A fitted model's guesses for possibly hypothetical materials (not simulated directly).

Compound & Method & Remark & Formation energy per atom [eV/atom] \\
\hline
a-SiSrO$_x$ (Si:Sr = 76:24) & ML-DFT-r2SCAN & a learned potential made the glass & -3.0 \\
amorphous Ti56As44 oxide & ML-DFT-r2SCAN & a learned potential made the glass & -2.4 \\
a-Al-Ca-Sc-O-N (cation ratio Al:Ca:Sc = 56:38:6, N/(N+O) = 0.05) & ML-DFT-r2SCAN & a learned potential made the glass & -3.1 \\
a-Ge–Sb–S (30 at.% Ge, 16 at.% Sb and 54 at.% S) & ML-r²SCAN+D3 & a learned potential made the glass & -0.2 \\